Estimated by a model fitted to DFT

When face-centered cubic Pb(111) on top of tetragonal ZrH₂(101) is calculated with estimated r2SCAN+rVV10, the ideal work of separation is 1.44 J m⁻².
When TaN(112̄0) [P6̄m2] on top of rhombohedral RbHoS₂(101̄4) is calculated with estimated r2SCAN+rVV10 (remark: this method failed a lab check: work of separation), the ideal work of separation is 1.55 J m⁻².
When rhombohedral Ti₂O₃(0001) on top of hexagonal ZrNi₃(0001) is calculated with estimated r2SCAN+rVV10, the ideal work of separation is 2.78 J m⁻².
We ran estimated r2SCAN+rVV10 on P63mc MoN(10-10) on Fm-3m CaSe(100) (remark: this method failed a lab check: work of separation) and found that its ideal work of separation is 0.83 J m⁻².